Machine-learning estimates, not calculations

film of scandium monosilicide (010) on Ba3SnO(110) by estimated r2SCAN+rVV10 => work of separation per unit area 0.7 J m⁻²
film of aluminum diboride (10-12) on tetrapalladium sulfide (100) by estimated r2SCAN+rVV10 => work of separation per unit area 4.1 J m⁻²
film of bcc tungsten(110) on barium molybdate (001) by estimated r2SCAN+rVV10 (remark: this method failed a lab check: work of separation) => work of separation per unit area 1.4 J m⁻²
film of tungsten mononitride (0001) on ruthenium dioxide (100) by estimated r2SCAN+rVV10 => work of separation per unit area 4.8 J m⁻²
film of PrPt2(110) on Sc3InN(110) by estimated r2SCAN+rVV10 => work of separation per unit area 3 J m⁻²
film of iridium(110) on vanadium diboride (10-12) by estimated r2SCAN+rVV10 => work of separation per unit area 5.4 J m⁻²
film of TiRu(100) on yttrium diboride (10-11) by estimated r2SCAN+rVV10 => work of separation per unit area 4 J m⁻²
film of Mo3Ge(100) on YbIn(100) by estimated r2SCAN+rVV10 => work of separation per unit area 2.9 J m⁻²
Pnma Sb2Se3(101) on P-3m1 CaMg2As2(10-11) by estimated r2SCAN+rVV10 => work of separation per unit area 0.5 J m⁻²
film of MgPd(110) on gallium antimonide (110) by estimated r2SCAN+rVV10 (remark: this method failed a lab check: work of separation) => work of separation per unit area 1.5 J m⁻²
film of gallium(111) on nickel oxide (100) by estimated r2SCAN+rVV10 (remark: this method failed a lab check: work of separation) => work of separation per unit area 0.9 J m⁻²
film of Pd3S(110) on SiGe(110) by estimated r2SCAN+rVV10 (remark: this method failed a lab check: work of separation) => work of separation per unit area 3 J m⁻²
film of niobium carbide (100) on cubic lanthanum oxide (110) by estimated r2SCAN+rVV10 (remark: this method failed a lab check: work of separation) => work of separation per unit area 1.1 J m⁻²
film of NbGa3(101) on Ga4GeO8(001) by estimated r2SCAN+rVV10 (remark: this method failed a lab check: work of separation) => work of separation per unit area 1.8 J m⁻²
film of cesium auride (110) on magnesium tetraboride (101) by estimated r2SCAN+rVV10 => work of separation per unit area 1 J m⁻²
F-43m AlAs(110) on Fd-3m Y2Ti2O7(110) by estimated r2SCAN+rVV10 => work of separation per unit area 0.9 J m⁻²
Pm-3m LaSn3(110) on P-4m2 AlInAs2(112) [zincblende (110)] by estimated r2SCAN+rVV10 (remark: this method failed a lab check: work of separation) => work of separation per unit area 1 J m⁻²
film of aluminum(111) on tantalum nitride (10-10) (P-62m) by estimated r2SCAN+rVV10 => work of separation per unit area 3.3 J m⁻²
film of indium(001) on Pm(0001) by estimated r2SCAN+rVV10 => work of separation per unit area 2.1 J m⁻²
film of indium(I) iodide (010) on aluminum fluoride (10-14) by estimated r2SCAN+rVV10 => work of separation per unit area 0.2 J m⁻²
Imm2 Cu2SnTe3(010) on P42/mnm TaO2(100) by estimated r2SCAN+rVV10 => work of separation per unit area 0.3 J m⁻²
film of HfW2(100) on rubidium oxide (100) by estimated r2SCAN+rVV10 (remark: this method failed a lab check: work of separation) => work of separation per unit area 0.6 J m⁻²
film of nickel subsulfide (10-11) on Ni3Sn4(001) by estimated r2SCAN+rVV10 => work of separation per unit area 1.5 J m⁻²
film of tantalum monoboride (010) on nickel germanide (101) by estimated r2SCAN+rVV10 => work of separation per unit area 4.3 J m⁻²
film of sodium nitrate (0001) on boron(10-11) by estimated r2SCAN+rVV10 => work of separation per unit area 1.9 J m⁻²
scandium(0001) on top of palladium silicide (11−21) by estimated r2SCAN+rVV10 (remark: this method has passed no lab check, and failed one on pairs that react) => interface separation energy 3.7 J m⁻²
film of barium tritelluride (101) on lanthanum lutetium oxide (111) by estimated r2SCAN+rVV10 => work of separation per unit area 0.8 J m⁻²
film of tantalum dioxide (100) on Fe3Al2Si4(021) by estimated r2SCAN+rVV10 => work of separation per unit area 1.8 J m⁻²
film of trinickel diselenide (01-12) on RbO(001) by estimated r2SCAN+rVV10 (remark: this method failed a lab check: work of separation) => work of separation per unit area 0.6 J m⁻²
film of zirconium tritelluride (10-1) on barium oxide (100) by estimated r2SCAN+rVV10 (remark: this method failed a lab check: work of separation) => work of separation per unit area 0.6 J m⁻²
I4/mcm TiSb2(112) on P63mc MoN(11-20) by estimated r2SCAN+rVV10 => work of separation per unit area 2.5 J m⁻²
film of molybdenum mononitride (10-10) on tetragonal lead titanate (100) by estimated r2SCAN+rVV10 (remark: this method failed a lab check: work of separation) => work of separation per unit area 2.2 J m⁻²